Approximate values: calculated results with some random noise added.

Question: For C substituting for P complexed with a P antisite on the In site in ZB indium(III) phosphide, what is the donor level (+1/0) above E_v in approximate hybrid DFT (HSE06)? Answer: about 1.4 eV.
For S_i diffusion in CdTe (cadmium(II) telluride) (No. 216, zinc-blende, neutral charge state) (remark: The final single points moved r2SCAN's barrier by +0.14 eV, so it depends on the k-points, or on which electronic state a run finds), the approximate DFT (r2SCAN) 3D migration energy barrier E_m is 0.58 eV.
With exchange and correlation described by approximate r2SCAN+rVV10 with HSE06 band edges, the conduction band discontinuity ΔE_c (positive if higher in BeS) for F-43m BeS(110) on I-42d AgAlS2(101) is about 0.23 eV.
With the approximate DFT (r2SCAN) functional, the 3D migration energy E_m (upper bound) for vacancy-assisted diffusion of substitutional Cl on O sites in Ga2O3 (gallia) (No. 12, β-phase, 1+ charge state) works out to about 4.64 eV.
Modelling Mo Σ11(332) GB (structure II) + S_i (site 1) with approximate r2SCAN (Ansatz, on a learned potential's structure, coarse mesh), one finds that the E_seg per defect is -3.10 eV.
The table lists the approximate r2SCAN with HSE06 band edges p-type barrier height for ReSi on Si(001), with segregated P (remark: this method failed its lab check) as about 1.1 eV.
Approximate DFT (r2SCAN) predicts the ΔE relative to the closest pair (lowest found, q = 0, d = 4.91 Å) for Al substituting for Zr complexed with F substituting for O in monoclinic zirconium oxide to be about 0.4 eV.
The short answer is that the approximate r2SCAN+rVV10 with HSE06 band edges conduction band discontinuity ΔE_c (positive if higher in B4C) for Cm B4C(010) on F-43m ScPdSb(110) is 1.74 eV.
The predicted valence band discontinuity ΔE_v (positive if higher in Al0.625Ga0.375N) for the junction between Ga0.375Al0.625N and Al0.9375In0.0625N on In0.0625Al0.9375N(0001) (remark: this method failed a lab check: barrier for holes), using approximate HSE06 + SOC, is about 0.0 eV.
Entry for gallium substituted for germanium or silicon at the interface of Si0.75Ge0.25 grown on Si(001) (areal density 1.69 × 10¹⁴ cm⁻²) (remark: the alloy is an ordered stand-in): approximate DFT (r2SCAN) energy of segregation to the interface from within Si0.75Ge0.25 = 0.01 eV.
Approximate r2SCAN with HSE06 band edges | PdH on Ge(001) (remark: this method failed its lab check) | p-type barrier height | about 0.1 eV
With approximate hybrid DFT (HSE06), the 3D migration energy barrier E_m for vacancy-assisted diffusion of substitutional Cl on O sites in In2O3 (indium sesquioxide) (No. 206, bixbyite, 3+ charge state) is 1.97 eV.
The approximate r2SCAN with hybrid band edges data give the valence-band offset ΔE_v (hole barrier) for the a-La0.7Ta0.3O1.8/InP interface (remark: a learned potential made the glass; this method failed its lab check) as 1.19 eV.
If you need the binding energy (isolated defects minus complex) for C_O′ + Ga_Al^× ⇌ (C_O-Ga_Al)′ for C substituting for O complexed with Ga substituting for Al in alpha-aluminium oxide (No. 167), approximate DFT (r2SCAN) gives about 0.74 eV.
Estimated energy of an interstitial in bulk Ge relative to the main interface site for the GaAs/Ge(110) interface containing F interstitials (areal density 1.46 × 10¹⁴ cm⁻²) (approximate hybrid DFT (HSE06)): about 0.3 eV.
The conduction band discontinuity ΔE_c (positive if higher in ZnS0.1875Se0.8125) for the junction between GaAs and ZnSe0.8125S0.1875 on GaAs(110) (remark: this method failed a lab check: barrier for electrons), according to approximate HSE06 + SOC, is about 0.03 eV.
In approximate r2SCAN with HSE06 band edges, the n-type barrier height associated with ScNiSi on AlGaN2(0001) (remark: this method failed its lab check) is about 1.4 eV.
